## In0.1875Ga0.8125As0.8125Sb0.1875/Zn0.1875Cd0.8125S0.9375Se0.0625 heterostructure, (001) orientation, at the in-plane lattice constant of Zn0.5Cd0.5Se
ML-HSE06 + spin-orbit coupling results
remark: this method failed a lab check
CBM of Zn0.1875Cd0.8125S0.9375Se0.0625 relative to In0.1875Ga0.8125As0.8125Sb0.1875: -0.04 eV